Surrogate-model predictions

[estimated HSE06] wurtzite GaN, Te_N–P_N pair: binding energy (positive if they attract) (P_N(+1) + Te_N(+2) → P_N–Te_N(+3)) = 0.67 eV
[estimated HSE06] monoclinic HfO2 (P21/c, monoclinic), N_O–B_Hf pair: binding energy (positive if they attract) (Fermi level at mid-gap) = 0.13 eV
[estimated HSE06] 4H-SiC (P63mc, hexagonal), F_Si–Cl_C pair: binding energy (positive if they attract) (Cl_C(+3) + F_Si(+1) → Cl_C–F_Si(+4)) = 0.94 eV